Machine-learning estimates, not calculations

compound, symmetry, system, functional, remark, result
AlN, -, (Si_Al + Cr_i) complex, surrogate HSE06, shallow levels aren't counted, (0/+) thermodynamic transition level above the valence band edge 4.68 eV
sinoite (Si2N2O), -, (Ti_Si + V_Si) complex, ML-HSE06, shallow levels aren't counted, (4-/3-) thermodynamic transition level above the valence band edge 4.65 eV
m-HfO2, -, (Nb_Hf + Li_i) complex, estimated HSE06, shallow levels aren't counted, (0/+) thermodynamic transition level above the valence band edge 4.15 eV
monoclinic Ga2O3, -, (Cl_O + Ta_Ga) complex, estimated HSE06, shallow levels aren't counted, (+/2+) thermodynamic transition level above the valence band edge 3.21 eV
GaN, -, (Ca_Ga + Se_N) complex, ML-HSE06, shallow levels aren't counted, (0/+) thermodynamic transition level above the valence band edge 0.31 eV
alpha-Al2O3, -, (K_Al + O_i) complex, estimated HSE06, shallow levels aren't counted, (+/2+) thermodynamic transition level above the valence band edge 0.5 eV
rutile SnO2, -, (Si_O + H_i) complex, ML-predicted HSE06, shallow levels aren't counted, (5+/7+) thermodynamic transition level above the valence band edge 0.84 eV
4H-SiC, -, (P_C + V_Si) complex, estimated HSE06, shallow levels aren't counted, (2-/-) thermodynamic transition level above the valence band edge 2.39 eV
AlAs, -, (Mg_Al + W_Al) complex, estimated HSE06, shallow levels aren't counted, (+/2+) thermodynamic transition level above the valence band edge 0.58 eV
anatase TiO2, I4_1/amd, (Nb_Ti + Sc_Ti) complex, estimated HSE06, shallow levels aren't counted, (+/2+) thermodynamic transition level above the valence band edge 0.67 eV
rutile GeO2, -, (Sr_Ge + Cu_i) complex, estimated HSE06, shallow levels aren't counted, (+/2+) thermodynamic transition level above the valence band edge 0.31 eV
cubic zinc sulphide, -, B atom occupying a Zn lattice site neighboring an O atom occupying a S lattice site, ML-estimated HSE06, shallow levels aren't counted, (-/+) thermodynamic transition level above the valence band edge 3.09 eV
ZnSe, -, (Be_Zn + H_i) complex, surrogate HSE06, shallow levels aren't counted, (-/+) thermodynamic transition level above the valence band edge 1.74 eV
Si, -, (Te_Si + Fe_i) complex, surrogate HSE06, shallow levels aren't counted, (+/2+) thermodynamic transition level above the valence band edge 0.56 eV
monoclinic ordered Hf0.5Zr0.5O2, Pc, "(N_O + Si_Zr) complex, an ordered alloy", estimated HSE06, shallow levels aren't counted, (2+/3+) thermodynamic transition level above the valence band edge 2.14 eV
monoclinic ZrO2, -, (Fe_Zr + Si_O) complex, estimated HSE06, shallow levels aren't counted, (2-/-) thermodynamic transition level above the valence band edge 3.62 eV